Machine-learning estimates, not calculations

α-SnO (space group P4/nmm), Cu on Sn's site next to Mo on Sn's site; ML-hybrid DFT (HSE06); binding energy of the complex (positive if bound) for E$_{F}$ at the VBM 0.38 eV
GaN, Cu substituting for Ga adjacent to Fe substituting for Ga; surrogate hybrid DFT (HSE06); binding energy of the complex (positive if bound) for Cu$_{\mathrm{Ga}}$[0] + Fe$_{\mathrm{Ga}}$[0] ⇌ (Cu$_{\mathrm{Ga}}$–Fe$_{\mathrm{Ga}}$)[0] 0.29 eV